Estimates, from a fitted model

Columns: ML-estimated θ_D [K]; ML-estimated indentation hardness [HV]
CGe2LaNi2 (I4/mmm, tetragonal), 364 623
EuPd5Pr7Sb2, 173 300
Ca2F2OSb2Ti2, 284 460
SmSb2Te, 222 220
LaSbSc, 251 320
CoSbY, 306 600
Mn3P3Zr2, 504 1000
PrPd0.23Ir0.77Si, 235 583
Se16Ta4Zn3, 198 210
BaCo2OS2, 284 360
AlBa2Ge2Na, 214 270
Mo2O7Sr2 (Fd-3m, cubic), 462 764
HgI4Na2, 89.0 41
AsCoDyO, 319 657
CuSe4Tl, 171 130
K2LiInP2, 294 260
Ti0.54Ni2Sn2.46, 302 551
ORu2Sb2, 280 640
Cu3O12Ru4Sr, 495 1300
LaCuPO0.83F0.17, 342 500
As2CaCeGa2O11, 422 666
As2Ba2F2Mo2O (I4/mmm, tetragonal), 258 460
RbTe2Tm, 175 130
AlHfNi, 357 1000